# Estimates from a network trained on simulations for real and hypothetical materials (not first-principles results)

ML-r2SCAN meta-GGA predicts that Fe₂Se₃ [P3̄m1, #164] has a direction-averaged coefficient of linear thermal expansion (CLTE) at 300 K of 19.5 ×10⁻⁶ K⁻¹.
ML-r²SCAN+rVV10 with HSE06 band edges predicts that CaGa₄O₇(201̄) on InN(101̄0) has a VBO (film relative to the substrate) of -1.60 eV.
ML-HSE06 hybrid DFT predicts that TePd₂O₉ [Cmc2₁, #36] has a clamped-ion dielectric permittivity ε(∞) of 5.97.
ML-DD-RSH-CAM with spin-orbit coupling gives Zn4Se3Te [R3m] an estimated bandgap of 1.82 eV.